Surrogate-model predictions

Ni₂Ge(001)/Ru(101̄0)
functional: ML-predicted r2SCAN+rVV10
work of separation W_sep: 4.3 J/m2